# Estimates from a network trained on simulations for possibly hypothetical materials (not first-principles results)

Within ML-DFT-r2SCAN, Sc3Ti3Te2P4 [P-3m1] is found to have a product of electrical resistivity ρ and carrier mean free path λ of 31.7 ×10⁻¹⁶ Ω m².
YTaAl intermetallic [P4/nmm] was studied in ML-DFT-r2SCAN, where its −ε1/ε2 at 633 nm equals 0.13.
Ta6Nb5Co [Immm] was studied in ML-DFT-r2SCAN, where its solar absorptance αs (opaque) equals 32.7 %.
Within ML-DFT-r2SCAN, Na2S2O3 [P2_1/c] is found to have an elastic constant C13 of 19 GPa.
Within ML-r²SCAN+rVV10 shifted to the HSE06 gap, Pb19H16BrP [P2_1] is found to have a photovoltaic efficiency limit of a 0.5 μm film from direct optical transitions of 21.1 %.
BaVO3I [Pnma] (temperature: 300 K) was studied in ML-DFT-r2SCAN, where its frequency below which phonons contribute 50% of κL equals 76.3 cm⁻¹.
NaGaSi2O6 [Pbca] was studied in ML-DFT-r2SCAN, where its modulus of elasticity equals 181 GPa.
Within ML-r²SCAN+rVV10, Ba4Pt2CuZn intermetallic [P-6m2] is found to have an E_coh of 3.86 eV atom⁻¹.
Y0.53Si0.43Al0.04O1.715 glass was studied in ML-r²SCAN+rVV10 (remark: a learned potential made the glass), where its average cation coordination number equals 5.41.
Within ML-DFT-r2SCAN, Sc24Mn3In3Ir2 intermetallic [P4/mmm] is found to have an E_coh of 4.26 eV atom⁻¹.
YFeMoO6 (yttrium iron molybdenum oxide) [P-31c] was studied in ML-DFT-r2SCAN, where its estimated V(dE_g/dV) equals 0.30 eV.
Within ML-r²SCAN with spin–orbit coupling, RbEr5S8 (rubidium erbium sulfide) [C2/m] is found to have a linear spin-splitting coefficient of the conduction band of 0.0000 eV Å.
Within ML-r²SCAN+rVV10, Y4ZnAgTe2 (yttrium zinc silver telluride) [P2/m] is found to have an imaginary part of the dielectric constant due to interband transitions at 0.75 eV of 32.0.
Within ML-DFT-r2SCAN, BaNi2Au10 [Fmmm] is found to have a 400–700 nm absorption cross section per volume of a sphere in water in the small-particle limit of 20.0 μm²/μm³.
Within ML-r²SCAN shifted to the HSE06 gap, Fe2MoO6 (iron molybdenum oxide) [Pca2_1] is found to have an estimated onset energy in excess of the band gap Eg of 0.152 eV.
Within ML-DFT-r2SCAN, MoVPdIr [P4mm] is found to have a real part of the dielectric function at 633 nm of -1.9.